These calculated values have been blurred a little, so none is exact

approximate HSE06 hybrid DFT gives Nb on Hf's site next to a vacancy of Hf in monoclinic HfO2 (P21/c) (remark: Nb_Hf–v_Hf(-4) may not be converged; Nb_Hf–v_Hf(-5) may not be converged; Nb_Hf–v_Hf can rearrange into a lower defect; at or just beyond a band edge in HSE06) an E(4-/5-) - E_VBM of 5.67 eV.
approximate HSE06 hybrid DFT gives platinum hopping between interstitial positions in anatase TiO2 (+2 charge state) an E_mig for 3D diffusion of 1.5 eV.
approximate HSE06 hybrid DFT gives C on N's site next to Fe on Ga's site in wurtzite GaN (P63mc) a complex binding energy for neutral defects (positive if bound) of 1.32 eV.
approximate r2SCAN meta-GGA predicts that W migration by the interstitial mechanism in Al2O3 (C2/m) (θ-phase, charge +2, unpaired electrons: 2) has a migration energy along [0 1 0] of 1.2 eV.
approximate HSE06 hybrid DFT predicts that the (N_{O} + N_{O}) complex in rhombohedral AlLaO3 has an E(0/2-) - E_VBM of 2.6 eV.
approximate HSE06 hybrid DFT predicts that the (H_{i} + B_{C}) complex in cubic C (Fd-3m) has a complex binding energy for neutral defects (positive if bound) of 4.2 eV.
approximate HSE06 hybrid DFT gives vanadium substituting for silicon adjacent to a silicon antisite on the carbon site in 4H-SiC a complex binding energy for Fermi level at the valence band maximum (positive if bound) of 1.73 eV.
approximate r2SCAN meta-GGA predicts that copper hopping between interstitial positions in garnet Al5Y3O12 (+2 charge state, unpaired electrons: 1) has a migration energy along [1 -1 -1] of 0.79 eV.